Approximate values: calculated results with some random noise added.

This section concerns the interface of AlxGa1−xSb (x = 0.1875) with In0.125Ga0.875As0.1875Sb0.8125, strained to GaSb (110), whose valence-band edge of Al0.1875Ga0.8125Sb above that of In0.125Ga0.875As0.1875Sb0.8125 in approximate HSE06 + SOC is about -0.11 eV.
The value we adopt for the approximate r2SCAN with HSE06 band edges p-type SBH of the NbPt2–Si(110) interface (remark: this method failed its lab check) is about 0.57 eV.
For the (0/+1) donor level above the valence band for the N_i defect in aluminium nitride, the approximate PBE0 value is 2.09 eV.
The approximate HSE06 + SOC functional places the conduction-band edge of InP above that of In0.4375Ga0.5625As0.8125P0.1875 for the interface of In0.4375Ga0.5625As0.8125P0.1875 with InP, strained to InP (001) at about 0.3 eV.
Within approximate r2SCAN+rVV10 with HSE06 band edges, the valence-band edge of PbO above that of BiOCl for a vertical BiOCl/PbO heterostructure of monolayers (remark: this method failed a lab check: barrier for holes) comes to about 2.99 eV.
According to approximate HSE06, the partition energy in Si0.5Ge0.5 relative to Si for interfacial Br_i in Si0.5Ge0.5/Si(111) (1.95 x 10^14 cm^-2) (remark: another sort of site lies lower; the alloy is an ordered stand-in) equals about -0.2 eV.
In this work, the partition energy in Si0.5Ge0.5 relative to Si for substitutional B on Ge or Si sites at the Si0.5Ge0.5/Si(110) interface (1.19 x 10^14 cm^-2) (remark: the alloy is an ordered stand-in) at the approximate HSE06 level is -0.33 eV.
The approximate r2SCAN functional places the association energy (Ga_Al[0] + V_Al[−1] -> (Ga_Al–V_Al)[−1], isolated defects minus complex) for Ga on Al's site next to a vacancy of Al in wurtzite AlN (P63mc) (remark: Ga_Al–v_Al can rearrange into a lower defect; v_Al can rearrange into a lower defect) at about 0.0 eV.
Approximate LDA (Quantum ESPRESSO, on a learned potential's structure) predicts the mean segregation energy ΔE_seg per point defect for a (10-11) grain boundary in Ru with its roomy atom taken out, in a 2-fold cell to be about 0.3 eV.
The entry for Sn migration by the vacancy mechanism in La2O3 (P-3m1, hexagonal, on La's site, paired with a vacancy of La, charge -2) records the approximate r2SCAN migration barrier within the (0 0 1) plane as 1.49 eV.
What does approximate r2SCAN give for the highest TS energy among impurity hops of vacancy-mediated Ca diffusion on the Cd sublattice in cadmium(II) telluride (2- charge state)? about 0.74 eV.
